* MgPt2 (space group Fd-3m), (111) surface: ML-DFT (PBEsol) γ_surf 1.5 J/m2
* Cd4KP3 (space group R-3m, rhombohedral), (01-18)-oriented surface: ML-r2SCAN+rVV10 γ_surf 0.6 J/m2